Surrogate-model predictions

estimated r2SCAN+rVV10 run on rhombohedral Ba2NF(10-14) with a hexagonal ZrB2(11-20) overlayer (remark: this method failed a lab check: work of separation) finished: work of separation = 1.5 J/m²
estimated r2SCAN+rVV10 run on orthorhombic InS(101) with a trigonal Ti2O(01-11) overlayer (remark: this method failed a lab check: work of separation) finished: work of separation = 2.33 J/m²
estimated r2SCAN+rVV10 run on cubic LaAlO3(110) with a CsCl-type NdCd(100) overlayer (remark: this method failed a lab check: work of separation) finished: work of separation = 1.68 J/m²
estimated r2SCAN+rVV10 run on P63/mmc Ti3Al(0001) on Fm-3m NdSe(100) finished: work of separation = 2.04 J/m²
estimated r2SCAN+rVV10 run on perovskite PrScO3(001) with a hexagonal Zr(10-11) overlayer (remark: this method failed a lab check: work of separation) finished: work of separation = 2.24 J/m²
estimated r2SCAN+rVV10 run on cubic K2SnCl6(100) with a tetragonal KAlF4(001) overlayer finished: work of separation = 0.21 J/m²
estimated r2SCAN+rVV10 run on P63mc CdS(10-10) on Cmcm InPO4(010) finished: work of separation = 0.61 J/m²
estimated r2SCAN+rVV10 run on P-6m2 WC(10-10) on Fm-3m LaH2(111) finished: work of separation = 3.14 J/m²
estimated r2SCAN+rVV10 run on trigonal ZrS2(0001) with a tetragonal TiSb2(110) overlayer (remark: this method failed a lab check: work of separation) finished: work of separation = 0.56 J/m²
estimated r2SCAN+rVV10 run on c-BN(110) with a rock-salt KF(100) overlayer finished: work of separation = 0.7 J/m²
estimated r2SCAN+rVV10 run on orthorhombic Sr2SnS4(100) with a fcc Ag(110) overlayer (remark: this method failed a lab check: work of separation) finished: work of separation = 0.74 J/m²
estimated r2SCAN+rVV10 run on cubic CaO(100) with a rhombohedral CaSnF6(11-20) overlayer finished: work of separation = 0.61 J/m²
estimated r2SCAN+rVV10 run on film of Ba(110) on V-terminated cubic perovskite-structured SrVO3(001) (remark: this method has passed no lab check, and failed one on pairs that react) finished: work of separation = 2.14 J/m²
estimated r2SCAN+rVV10 run on Ca(001) on HfN(001) (rock salt structure) (remark: this method has passed no lab check, and failed one on pairs that react) finished: work of separation = 1.38 J/m²
estimated r2SCAN+rVV10 run on cubic KCl(100) with a cubic CsBr(100) overlayer finished: work of separation = 0.15 J/m²
estimated r2SCAN+rVV10 run on cubic K2SiF6(111) with a hexagonal MoN(11-20) overlayer (remark: this method failed a lab check: work of separation) finished: work of separation = 0.64 J/m²
estimated r2SCAN+rVV10 run on Im-3m Ta(111) on P6/mmm HfB2(10-11) finished: work of separation = 4.14 J/m²
estimated r2SCAN+rVV10 run on marcasite-type NiSb2(010) with an anti-ThCr2Si2-type Gd2BiO2(103) overlayer finished: work of separation = 0.87 J/m²
estimated r2SCAN+rVV10 run on half-Heusler ZrCoBi(100) with a tetragonal TiAlN2(001) [rock salt (100)] overlayer (remark: this method failed a lab check: work of separation) finished: work of separation = 2.26 J/m²
estimated r2SCAN+rVV10 run on MoSi2-type TaNi2(110) with an antifluorite Rh2P(111) overlayer finished: work of separation = 3.55 J/m²
estimated r2SCAN+rVV10 run on orthorhombic NiSi(001) with a tetragonal Ti2N(110) overlayer finished: work of separation = 4.43 J/m²
estimated r2SCAN+rVV10 run on film of La(111) on Co2Si-structured Ni2Si(100) (remark: this method has passed no lab check, and failed one on pairs that react) finished: work of separation = 3.19 J/m²
estimated r2SCAN+rVV10 run on cubic MgAg(110) with an orthorhombic Pd3S(001) overlayer finished: work of separation = 2.48 J/m²
estimated r2SCAN+rVV10 run on TiO2(112) (I4_1/amd) with a tetragonal MoSi2(110) overlayer (remark: this method failed a lab check: work of separation) finished: work of separation = 1.01 J/m²
estimated r2SCAN+rVV10 run on tetragonal Ni3P(110) with a cubic FeRh(110) overlayer finished: work of separation = 3.46 J/m²
estimated r2SCAN+rVV10 run on rhombohedral Sb2TeSe2(0001) with a hcp Lu(10-10) overlayer (remark: this method failed a lab check: work of separation) finished: work of separation = 2.43 J/m²
estimated r2SCAN+rVV10 run on orthorhombic SrSn(010) with a D022 NbGa3(101) overlayer finished: work of separation = 1.29 J/m²
estimated r2SCAN+rVV10 run on Pm-3m ScRh3(110) on Pm-3m BaMoO3(100) finished: work of separation = 2.86 J/m²
estimated r2SCAN+rVV10 run on cubic CdTe(110) with a tetragonal TaP(001) overlayer (remark: this method failed a lab check: work of separation) finished: work of separation = 2.08 J/m²
estimated r2SCAN+rVV10 run on bcc Mo(111) with a C15 HfMo2(100) overlayer finished: work of separation = 5.43 J/m²
estimated r2SCAN+rVV10 run on rutile RuO2(110) with a monoclinic Ni3Sn4(001) overlayer finished: work of separation = 1.91 J/m²
estimated r2SCAN+rVV10 run on orthorhombic BaCl2(001) with a monoclinic InTaO4(010) overlayer finished: work of separation = 0.67 J/m²